## MgCo4(P2O7)4 [P1]
ML-r2SCAN+U shifted to the HSE06 gap results
direct-transition absorption coefficient α(589 nm): 11.9 per μm

## C30H32N6BaO4P2S4 [P-1]
ML-r2SCAN+rVV10 shifted to the HSE06 gap results
direct-transition absorption coefficient α(589 nm): 0.0 per μm

## Mn2SnCl6 [Pbcm]
ML-r2SCAN+U+rVV10 shifted to the HSE06 gap results
direct-transition absorption coefficient α(589 nm): 0.0 per μm

## Ba3Sc2O5Br2 [I4/mmm]
ML-r2SCAN+rVV10 shifted to the HSE06 gap results
direct-transition absorption coefficient α(589 nm): 0.0 per μm

## Y4MgBi2S10 [C2/c]
ML-r2SCAN shifted to the HSE06 gap+SOC results
direct-transition absorption coefficient α(589 nm): 0.5 per μm

## Rb4HfSnS6 [R3m]
ML-r2SCAN+rVV10 shifted to the HSE06 gap results
direct-transition absorption coefficient α(589 nm): 0.0 per μm

## C8H8Sr2Se2 [P-1]
ML-r2SCAN+rVV10 shifted to the HSE06 gap results
direct-transition absorption coefficient α(589 nm): 0.0 per μm

## Cd4Se3S [P6_3]
ML-r2SCAN shifted to the HSE06 gap results
direct-transition absorption coefficient α(589 nm): 3.7 per μm

## Sb6NpO12 [R-3]
ML-r2SCAN shifted to the HSE06 gap results
direct-transition absorption coefficient α(589 nm): 0.0 per μm

## LiTiSbS4 [Pm]
ML-r2SCAN shifted to the HSE06 gap results
direct-transition absorption coefficient α(589 nm): 25.3 per μm

## RaScFeO4 [Pmm2]
ML-r2SCAN+U shifted to the HSE06 gap results
direct-transition absorption coefficient α(589 nm): 0.0 per μm

## RbSc7Co8F45 [Cmcm]
ML-r2SCAN+U shifted to the HSE06 gap results
direct-transition absorption coefficient α(589 nm): 0.0 per μm